Surrogate-model predictions

Compound & Method & Remark & Ideal work of separation [J m-2] \\
\hline
trigonal PtSe2(0001) on top of cubic CaTe(100) & ML-predicted r2SCAN+rVV10 & this method failed a lab check: work of separation & 0.4 \\
pyrite-type PdSb2(110) on top of rhombohedral InF3(10-14) & ML-predicted r2SCAN+rVV10 & this method failed a lab check: work of separation & 1 \\
Nb(110) on PdSi(011) (MnP structure) & ML-predicted r2SCAN+rVV10 & this method has passed no lab check, and failed one on pairs that react & 3.6 \\
bcc Ta(100) on top of trigonal Te(10-10) & ML-predicted r2SCAN+rVV10 & this method failed a lab check: work of separation & 3.7 \\
C15 YPt2(111) on top of monoclinic Nb2O5(100) & ML-predicted r2SCAN+rVV10 & this method failed a lab check: work of separation & 2.2 \\
L12 ThRh3(111) on top of hexagonal NbSi2(0001) & ML-predicted r2SCAN+rVV10 & - & 4.2 \\
R32 Ni3Se2(10-11) on P63/mmc Zr2InN(0001) & ML-predicted r2SCAN+rVV10 & - & 3.5 \\
rhombohedral NiS(02-21) on top of tetragonal Nb4O5(100) & ML-predicted r2SCAN+rVV10 & - & 3.4 \\
monoclinic HfSe3(001) on top of orthorhombic SiS2(110) & ML-predicted r2SCAN+rVV10 & - & 0.2 \\
L12 VIr3(100) on top of fcc Au(110) & ML-predicted r2SCAN+rVV10 & - & 3.9 \\
In(101) on MoN-ended MoN(11−20) (δ-MoN structure) & ML-predicted r2SCAN+rVV10 & this method has passed no lab check, and failed one on pairs that react & 2 \\
Zn(0001)–GaN(10−10) (wurtzite structure) interface & ML-predicted r2SCAN+rVV10 & this method failed its lab check & 1.3 \\
orthorhombic PdGe(101) on top of hexagonal PdTe(10-10) & ML-predicted r2SCAN+rVV10 & - & 1.3 \\
tetragonal MnO2(100) on top of cubic CsH(100) & ML-predicted r2SCAN+rVV10 & - & 0.9 \\
tetragonal Nb5Si3(100) on top of HfO2(010) [Pbca] & ML-predicted r2SCAN+rVV10 & this method failed a lab check: work of separation & 2.2 \\
I4/mmm WSi2(001) on Pm-3m Pd3Sn(100) & ML-predicted r2SCAN+rVV10 & - & 4.3 \\
I41/amd WB(001) on I41/amd HfSiO4(100) & ML-predicted r2SCAN+rVV10 & this method failed a lab check: work of separation & 1.2 \\
rutile RuO2(100) on top of fcc Pb(110) & ML-predicted r2SCAN+rVV10 & - & 1.2 \\
orthorhombic Nb3B4(101) on top of fcc Au(110) & ML-predicted r2SCAN+rVV10 & - & 3.5 \\
hexagonal K3P(0001) on top of cubic ZrO2(111) & ML-predicted r2SCAN+rVV10 & - & 0.4 \\
cubic DyH2(110) on top of monoclinic TaSe3(10-2) & ML-predicted r2SCAN+rVV10 & - & 1.5 \\
Im-3m Fe(111) on Im-3m Nb(111) & ML-predicted r2SCAN+rVV10 & - & 4.8 \\
fcc Cu(110) on top of cubic YbHg(110) & ML-predicted r2SCAN+rVV10 & - & 2.7 \\
P-31m Ta2N(11-2-1) on I-42m Cu2ZnSiTe4(110) & ML-predicted r2SCAN+rVV10 & this method failed a lab check: work of separation & 1.7 \\